Surrogate-model predictions

Within surrogate r2SCAN+rVV10, the cubic Nb3Pt(100)/B2 HoMg(100) interface is found to have an interfacial work of separation of 3.47 J/m^2.
Within surrogate r2SCAN+rVV10, the pyrochlore Bi2Ru2O7(111)/hexagonal Cr2AlC(0001) interface is found to have an interfacial work of separation of 3.78 J/m^2.
Within surrogate r2SCAN+rVV10, the tetragonal TiSb2(101)/rhombohedral RbTmO2(0001) interface (remark: this method failed a lab check: work of separation) is found to have an interfacial work of separation of 0.36 J/m^2.
Pd(111) deposited on 4H-type SiC(10−10) was studied in surrogate r2SCAN+rVV10 (remark: this method failed its lab check), where its interfacial work of separation equals 3.56 J/m^2.